Surrogate-model predictions

Crystal	System	Method	Remark	Transition level above valence band (+1/0) [eV]
baddeleyite-type HfO2	complex of a Be_Hf substitution and substitutional La on the Hf sublattice	estimated HSE06	shallow levels aren't counted	0.49